Surrogate-model predictions

Calculations on Sr on Si's site next to vanadium (V, which isn't a vacancy) on Si's site in diamond cubic Si (Fd-3m) with estimated HSE06 yield an E_bind for Sr_Si⁰ + vanadium_Si⁺¹ -> (Sr_Si–vanadium_Si)⁺¹ (positive = bound) of 1.27 eV.

With surrogate HSE06, we obtain for the nearest-neighbour pair of an interstitial Cu atom and C occupying one Al site in α-Al2O3 (R-3c) a fixed-charge binding energy (q = 0) of 2.8 eV.

Calculations on substitutional lithium on the hafnium sublattice beside arsenic replacing a hafnium atom in polar orthorhombic HfO2 with ML-estimated HSE06 yield a binding energy of the complex formed via As_Hf(+1) + Li_Hf(-3) → As_Hf–Li_Hf(-2) of 1.07 eV.